Estimates for ideal, clean interfaces

Compound, Functional, Work of separation [J/m²]
Fd-3m Si(110) on Fm-3m Mg2Si(110), surrogate r²SCAN+rVV10, 1.98
P4/mbm RbAlF4(001) on F-43m GaN(100), surrogate r²SCAN+rVV10, 0.37